Machine-learning estimates, not calculations

| compound | symmetry | case | method | result |
|---|---|---|---|---|
| 4H-SiC | P63mc | As on Si's site next to vanadium (V, which isn't a vacancy) on C's site | ML-predicted HSE06 | binding energy of the complex for Fermi energy at the valence band edge (isolated defects minus complex) -0.19 eV |
| β-Ga2O3 | C2/m | As on O's site next to P on Ga's site | ML-HSE06 | binding energy of the complex for As_O[−1] + P_Ga[0] -> (As_O–P_Ga)[−1] (isolated defects minus complex) 1.03 eV |
| hafnium oxide | Pca21, orthorhombic | complex of a substitutional titanium impurity at the hafnium site and interstitial hafnium (Ti_Hf–Hf_i) | estimated HSE06 | binding energy of the complex for Ti_Hf[−1] + Hf_i[−1] -> (Ti_Hf–Hf_i)[−2] (isolated defects minus complex) 1.17 eV |
| 2H-molybdenum disulfide | - | complex of a substitutional indium impurity at the molybdenum site and a substitutional yttrium impurity at the molybdenum site (InMo–YMo) | estimated HSE06 | binding energy of the complex for Fermi energy at the valence band edge (isolated defects minus complex) 0.16 eV |